Machine-learning estimates, not calculations

Ag(111) on NaTaO3(001) (orthorhombic perovskite structure) by ML-estimated r2SCAN+rVV10 (remark: this method failed a lab check: a work of adhesion's change between two substrates) → work of separation 0.63 J m⁻²
P-3m1 PtTe2(0001) on F-43m AlAs(111)B by ML-estimated r2SCAN+rVV10 (remark: this method failed a lab check: work of separation) → work of separation 0.66 J m⁻²
orthorhombic copper germanium telluride (101)/γ-Ni(111) junction by ML-estimated r2SCAN+rVV10 → work of separation 2.06 J m⁻²
defect chalcopyrite zinc indium selenide (100)/tetragonal zinc tin phosphide (110) junction by ML-estimated r2SCAN+rVV10 → work of separation 0.68 J m⁻²
hexagonal magnesium(10-11)/monoclinic Cu6Sn5(100) junction by ML-estimated r2SCAN+rVV10 → work of separation 1.67 J m⁻²
I41/amd Sn(101) on Pbam Pb3O4(110) by ML-estimated r2SCAN+rVV10 (remark: this method failed a lab check: work of separation) → work of separation 0.73 J m⁻²
Fd-3m LuIr2(100) on Fd-3m HfW2(100) by ML-estimated r2SCAN+rVV10 → work of separation 6.55 J m⁻²
cubic niobium-tin(100)/cubic iron disulfide (100) junction by ML-estimated r2SCAN+rVV10 (remark: this method failed a lab check: work of separation) → work of separation 3.39 J m⁻²